Approximate values from a learned model for real and hypothetical materials:

With ML-r²SCAN, quasi-harmonic to first order, we obtain for Pr₃GaO₆ (Cmc2₁) an average linear CTE at 300 K (r2SCAN) of 8.8 10⁻⁶/K. With ML-r2SCAN meta-GGA, we obtain for ditantalum silicide (Cmmm) an average linear thermal expansivity at T = 300 K of 5.6 10⁻⁶/K. With ML-r2SCAN meta-GGA, we obtain for Cs₄K₆Na₉Al₆B₁₅ (P4mm) an average linear thermal expansivity at T = 300 K of 24.2 10⁻⁶/K. With ML-r²SCAN+rVV10, quasi-harmonic to first order, we obtain for Ge₂InScTe₄ (I4̄) an average linear CTE at 300 K (r2SCAN) of 13.5 10⁻⁶/K. With ML-r²SCAN, quasi-harmonic to first order, we obtain for VW5Mo2 (I4/mmm) an average linear CTE at 300 K (r2SCAN) of 4.8 10⁻⁶/K. With ML-r²SCAN, quasi-harmonic to first order, we obtain for Sr15Mg3Cr5Cu12 (P-42m) an average linear CTE at 300 K (r2SCAN) of 18.3 10⁻⁶/K. With ML-r²SCAN, quasi-harmonic to first order, we obtain for Ta₃₂N₃ (C2/m) an average linear CTE at 300 K (r2SCAN) of 5.8 10⁻⁶/K. Calculations on titanium monophosphide (Fm3̄m) with ML-r²SCAN, quasi-harmonic to first order yield an average linear CTE at 300 K (r2SCAN) of 8.9 10⁻⁶/K. With ML-r2SCAN meta-GGA, we obtain for PrRhSn2 (Cmcm) an average linear thermal expansivity at T = 300 K of 11.4 10⁻⁶/K. Calculations on MnRe (P4/mmm) with ML-r2SCAN meta-GGA yield an average linear thermal expansivity at T = 300 K of 7.7 10⁻⁶/K. With ML-r²SCAN+rVV10, we obtain for PtGeTe (P6/mmm) an average linear thermal expansivity at T = 300 K of 9.1 10⁻⁶/K. Calculations on Ba4SrGe2N6 (Cc) with ML-r2SCAN meta-GGA yield an average linear thermal expansivity at T = 300 K of 11.1 10⁻⁶/K. With ML-r2SCAN meta-GGA, we obtain for YZn₂ (P6/mmm) an average linear thermal expansivity at T = 300 K of 14.7 10⁻⁶/K. Calculations on BaCa₅O₆ (C2) with ML-r2SCAN meta-GGA yield an average linear thermal expansivity at T = 300 K of 13.6 10⁻⁶/K. With ML-r²SCAN, quasi-harmonic to first order, we obtain for Nb3VW8C6N2 (R-3m) an average linear CTE at 300 K (r2SCAN) of 5.1 10⁻⁶/K. Calculations on In16BiSb15 (I-43m) with ML-r²SCAN+rVV10, quasi-harmonic to first order yield an average linear CTE at 300 K (r2SCAN) of 5.2 10⁻⁶/K. With ML-r²SCAN, quasi-harmonic to first order, we obtain for ZnWSiN₄ (Cmcm) an average linear CTE at 300 K (r2SCAN) of 4.4 10⁻⁶/K. With ML-r2SCAN meta-GGA, we obtain for Ti6Nb4Cu5C5 (R-3m) an average linear thermal expansivity at T = 300 K of 7.8 10⁻⁶/K. With ML-r²SCAN+rVV10, we obtain for Ga₃SbAs₂ (I222) an average linear thermal expansivity at T = 300 K of 6.5 10⁻⁶/K. Calculations on Ga₃₅VN₃₆ (P3m1) with ML-r²SCAN, quasi-harmonic to first order yield an average linear CTE at 300 K (r2SCAN) of 4.1 10⁻⁶/K. With ML-r2SCAN meta-GGA, we obtain for Cd₂Ga₂As₂SeS (C2/c) an average linear thermal expansivity at T = 300 K of 6.2 10⁻⁶/K. Calculations on Li2Ti3SiRu4Pt6 (Cmmm) with ML-r²SCAN+rVV10, quasi-harmonic to first order yield an average linear CTE at 300 K (r2SCAN) of 8.4 10⁻⁶/K. Calculations on Hf₁₆Ta₈C₉N₅ (P3) with ML-r2SCAN meta-GGA yield an average linear thermal expansivity at T = 300 K of 5.4 10⁻⁶/K. Calculations on Sc3Al2Si4 (Fmmm) with ML-r2SCAN meta-GGA yield an average linear thermal expansivity at T = 300 K of 11.8 10⁻⁶/K. With ML-r²SCAN, quasi-harmonic to first order, we obtain for lithium orthotantalate (I4̄2m) an average linear CTE at 300 K (r2SCAN) of 14.5 10⁻⁶/K. With ML-r²SCAN, quasi-harmonic to first order, we obtain for Ca₃Sc₁₀Ge₃Sb₄ (P4/mbm) an average linear CTE at 300 K (r2SCAN) of 12.9 10⁻⁶/K. Calculations on TaIr (P4/mmm) with ML-r2SCAN meta-GGA yield an average linear thermal expansivity at T = 300 K of 6.9 10⁻⁶/K. Calculations on Ba₄Te₃ (R3̄m) with ML-r²SCAN, quasi-harmonic to first order yield an average linear CTE at 300 K (r2SCAN) of 15.8 10⁻⁶/K. With ML-r²SCAN, quasi-harmonic to first order, we obtain for Rb₃Li₃Fe₂F₁₂ (Ia3̄d) an average linear CTE at 300 K (r2SCAN) of 29.5 10⁻⁶/K. Calculations on Li₃In₂GaTe₆ (I4̄2d) with ML-r2SCAN meta-GGA yield an average linear thermal expansivity at T = 300 K of 10.4 10⁻⁶/K. Calculations on As₄Ti₃O₁₂ (R3̄) with ML-r2SCAN meta-GGA yield an average linear thermal expansivity at T = 300 K of 8.6 10⁻⁶/K. With ML-r²SCAN+rVV10, quasi-harmonic to first order, we obtain for ZnAlPS (Pmm2) an average linear CTE at 300 K (r2SCAN) of 5.5 10⁻⁶/K.